Surrogate-model predictions

[ML-estimated DFT-HSE06] monoclinic hafnia, defect pair of a Lu dopant on a Hf site and a N dopant on an O site (LuHf–NO): binding energy for Lu_Hf′ + N_O^••• → (Lu_Hf–N_O)^•• (energy released on pairing) = 1 eV
[estimated DFT-HSE06] 4H-silicon carbide [P63mc, #186], diffusion of the La_Si-V_Si complex, q = 0: migration barrier = 5.47 eV